{"compound": "monoclinic Ga4Co2La3(010) slab", "space_group": "C2/m", "method": "ML-RPBE", "ΔE_CO* (RPBE) [eV]": -1.70}
{"compound": "trigonal Al2Zn2AgCa(0001) slab", "space_group": "P-3m1", "method": "ML-r²SCAN", "r²SCAN ΔE_ads(F) [eV]": -2.55}
{"compound": "Cu9Ga2Ge", "space_group": "P4/mmm", "system": "(111) surface", "method": "ML-r²SCAN", "r²SCAN ΔE_ads(O) [eV]": 0.54}
{"compound": "orthorhombic Rh6NiMg4P6(001) slab", "space_group": "Amm2", "method": "an ML model of the study of adsorption in HSE06+D4 (starting from r²SCAN's structures)", "energy of adsorption of hydrogen from D4-corrected HSE06 [eV]": -0.51}
{"compound": "tetragonal Zn3Ni12Cr(101) slab", "space_group": "P4/mmm", "method": "an ML model of the study of adsorption in HSE06+D4 (starting from r²SCAN's structures)", "HSE06-D4 adsorption energy of CO [eV]": -2.35}
{"compound": "hexagonal Ti4Mg3N2(10-12) slab", "space_group": "P63/mmc", "method": "an ML model of the study of adsorption in HSE06+D4 (starting from r²SCAN's structures)", "energy of adsorption of chlorine from D4-corrected HSE06 [eV]": -3.04}
{"compound": "tetragonal Ni3Al14Ti4Tb(001) slab", "space_group": "P4mm", "method": "ML-RPBE", "ΔE_COOH* (RPBE) [eV]": -1.26}
{"compound": "orthorhombic Hf5O4(010) slab", "space_group": "Pnma", "method": "ML-r²SCAN", "adsorption energy of H2O calculated with the r²SCAN functional [eV]": -1.12}
{"compound": "tetragonal ReW2P2(201) slab", "space_group": "P4/mbm", "method": "ML-r²SCAN", "r²SCAN ΔE_ads(N) [eV]": -1.27}
{"compound": "Mn5In4", "space_group": "P-3m1", "system": "(0001) surface", "method": "ML-RPBE", "energy of hydrogen adsorption with the revised Perdew–Burke–Ernzerhof (RPBE) functional [eV]": -0.40}
{"compound": "orthorhombic Zn2SiMo3H3O10(101) slab", "space_group": "Pnma", "method": "ML-RPBE", "energy of nitrogen adsorption with the revised Perdew–Burke–Ernzerhof (RPBE) functional [eV]": 0.23}
{"compound": "tetragonal Fe7Si(001) slab", "space_group": "I4/mmm", "method": "ML-r²SCAN", "r²SCAN ΔE_ads(O) [eV]": -1.12}